- Sm₂MgGe₂ (P4/mbm): ML-r2SCAN meta-GGA plasma frequency ω_p 2.56 eV
- Sr₃Ni₄Ag₂ (C2/m): ML-r2SCAN meta-GGA plasma frequency ω_p 2.99 eV
- Ti4Ir5Al (P4/mmm): ML-r2SCAN meta-GGA plasma frequency ω_p 4.86 eV
- LaNi2GaSi (P4/nmm): ML-r2SCAN meta-GGA plasma frequency ω_p 4.27 eV
- SrPdCuAl (P4/mmm): ML-r2SCAN meta-GGA plasma frequency ω_p 5.78 eV
- InCrSe₂ (P1): ML-r²SCAN, from the Fermi surface mean plasma frequency 1.03 eV
- Be₄Pd₃Al (P4/mmm): ML-r2SCAN meta-GGA plasma frequency ω_p 6.44 eV
- Au₃Si₂ (Fdd2): ML-r2SCAN meta-GGA plasma frequency ω_p 3.67 eV
- Ru₂FeGa (Fm3̄m): ML-r2SCAN meta-GGA plasma frequency ω_p 4.13 eV
- LaFeAl₁₁ (C2/m): ML-r2SCAN meta-GGA plasma frequency ω_p 4.12 eV
- Pd3RuZn2 (P4/mmm): ML-r2SCAN meta-GGA plasma frequency ω_p 4.96 eV
- Fe₃Ni₄Al (I4/mmm): ML-r2SCAN meta-GGA plasma frequency ω_p 5.83 eV
- Ca₂₈Nb₁₅InAg₇Pt₂₁ (R3m): ML-r2SCAN meta-GGA plasma frequency ω_p 1.67 eV
- CaNiScSi (R3m): ML-r2SCAN meta-GGA plasma frequency ω_p 3.38 eV
- La₂WVGe₃ (Cm): ML-r2SCAN meta-GGA plasma frequency ω_p 1.72 eV
- SrNiBN (P4/nmm): ML-r2SCAN meta-GGA plasma frequency ω_p 1.78 eV
- CaZr₂Rh₃ (P4/mmm): ML-r2SCAN meta-GGA plasma frequency ω_p 4.12 eV
- Ca2Pd2Pb (Immm): ML-r2SCAN meta-GGA r2SCAN plasma frequency 4.46 eV
- Sc₂Pd (Fd3̄m): ML-r²SCAN+rVV10 plasma frequency ω_p 1.23 eV
- Hf2Ru5InB2 (P4/mbm): ML-r2SCAN meta-GGA plasma frequency ω_p 3.41 eV
- Sr2FeHfO6 (C2/m): ML-r²SCAN+U plasma frequency ω_p 2.05 eV
- HfNb₂Mn (P4/mmm): ML-r2SCAN meta-GGA plasma frequency ω_p 5.15 eV
- O₂Co₅ (I4/mmm): ML-r2SCAN meta-GGA plasma frequency ω_p 3.51 eV
- Y₅Rh₂In₄ (Pbam): ML-r2SCAN meta-GGA plasma frequency ω_p 2.97 eV
- Zr₃Zn₄Sn₂ (C2/m): ML-r2SCAN meta-GGA plasma frequency ω_p 2.86 eV
- ErY₄Se₆ (R3): ML-r²SCAN+rVV10 plasma frequency ω_p 3.22 eV
- Sr₉Sc₃Al₈In₁₂ (I4/mmm): ML-r2SCAN meta-GGA plasma frequency ω_p 2.22 eV
- Mn₆Sc₂S (P6̄2m): ML-r2SCAN meta-GGA plasma frequency ω_p 1.97 eV
- Ti₅Al₆N (Pmn2₁): ML-r2SCAN meta-GGA plasma frequency ω_p 2.29 eV
- ThPd5Au2 (I4/mmm): ML-r2SCAN meta-GGA plasma frequency ω_p 3.70 eV
- Nb₉Si₂Ag₅S₂₂ (P2₁/c): ML-r2SCAN meta-GGA plasma frequency ω_p 1.23 eV
- V₃Ir₂Pt₃ (Immm): ML-r2SCAN meta-GGA plasma frequency ω_p 3.55 eV